Estimated by a model fitted to DFT

crystal; functional; remark; work of separation [J/m²]
F-43m GaSb(110) on Pnma YF3(010); estimated r2SCAN+rVV10; -; 0.32
Hf5Si3(10-11) on top of PrCuS2(001); estimated r2SCAN+rVV10; this method failed a lab check: work of separation; 2.24
Pnma IrGe(001) on Pnma Pt2Ge3(001); estimated r2SCAN+rVV10; -; 3.5
Ni5Ge3(110) on top of nickel germanide (101); estimated r2SCAN+rVV10; -; 2.81